A machine-learned model estimated all of the following values to approximate the stated functional; they are not calculations or measurements. Some random noise has been added.

Method: ML-r2SCAN; property: interface segregation energy; structure: Se on the Si sublattice at the junction of Ba and SiGe(110) (remark: an idealized interface); value: -3.24 eV.
Next is the Ge_Si substitutional defect at the interface that Si(001) forms with TiIr (remark: an idealized interface), where ML-r2SCAN puts the dopant segregation energy (positive if the dopant prefers the semiconductor interior to every interface site) at -0.38 eV.
The ML-r2SCAN result for the interfacial segregation energy (energy at the preferred interface site, taking the semiconductor interior as zero) of the Pd_i defect placed at the Sn-on-Si(001) interface (remark: an idealized interface) is -1.7 eV.
Result for the Al-on-Si substitution at the interface between ErSi (CrB type) and Si(110) (remark: an idealized interface), ML-r2SCAN level, segregation energy (energy change on moving the dopant from inside the semiconductor to its most stable interface site): -0.6 eV.
ML-r2SCAN predicts the segregation energy (minimum dopant energy over interface sites minus its energy within the semiconductor) for one S atom in place of a host Si atom at an interface site in the amorphous Ho2Si2O7/Si(001) stack (remark: an idealized interface; a learned potential made the glass) to be -1.5 eV.
For substitutional Te at the interface of Si(110) with an overlayer of Ti (remark: an idealized interface), ML-r2SCAN gives the segregation energy (energy change on moving the dopant from inside the semiconductor to its most stable interface site) as -2.29 eV.
Result for the Zn_i defect placed at the Rh-on-Si(111) interface (remark: an idealized interface), ML-r2SCAN level, segregation energy (best interface site versus semiconductor bulk, negative values favour pile-up): -2.6 eV.
Entry for a single Cu interstitial in the interfacial region of RhSi/Ge(001) (remark: an idealized interface): ML-r2SCAN segregation energy = -1.6 eV.
System: N occupying one Si site placed at the YGe-on-Si(111) interface (remark: an idealized interface); functional: ML-r2SCAN; segregation energy (negative when the best interface site is more stable than a site inside the semiconductor): -3.2 eV.
Result for an extra Mo atom between lattice sites at the plane of contact between Ni3Ge and Si(110) (remark: an idealized interface), ML-r2SCAN level, bulk-to-interface transfer energy (dopant energy at the best interface site minus that in the semiconductor): about -2.4 eV.
For an extra Mn atom between lattice sites at the interface between ZrOs (relaxed from COD 1523503) and Si(001) (remark: an idealized interface), we find the ML-r2SCAN interfacial segregation energy (energy at the preferred interface site, taking the semiconductor interior as zero) to be -2.0 eV.
With ML-r2SCAN, the bulk-to-interface segregation energy for substitutional S on the Si site at the Sr5Ge3 (relaxed from COD 8101451)/SiGe(001) interface (remark: an idealized interface) is about -1.8 eV.
The ML-r2SCAN result for the interface segregation energy (lowest-energy interface site minus semiconductor bulk site) of an extra B atom between lattice sites where Nb meets Si(001) (remark: an idealized interface) is -4.0 eV.
Note on the Pd/Si(110) interface with interstitial N (remark: an idealized interface): dopant segregation energy (positive if the dopant prefers the semiconductor interior to every interface site) with ML-r2SCAN is -1.63 eV.
In the ML-r2SCAN description of the C_Si substitutional defect at the boundary between Si(110) and a film of CaSi (remark: an idealized interface), the segregation energy (negative when the best interface site is more stable than a site inside the semiconductor) is about -0.8 eV.
Evaluating the bulk-to-interface transfer energy (dopant energy at the best interface site minus that in the semiconductor) for Hf at an interstitial site at an interface site in the ScSb/Ge(001) stack (remark: an idealized interface) with ML-r2SCAN gives -3.0 eV.
In ML-r2SCAN, the bulk-to-interface segregation energy associated with the N_Si substitutional defect placed at the Ta2AlC-on-Si(001) interface (remark: an idealized interface) is about -2.6 eV.
In ML-r2SCAN, the dopant segregation energy (best interface site relative to the semiconductor interior, negative if the interface is preferred) associated with one Cr atom in an interstitial position placed at the ErGa3 (relaxed from COD 1525486)-on-Ge(001) interface (remark: an idealized interface) is about -2.3 eV.
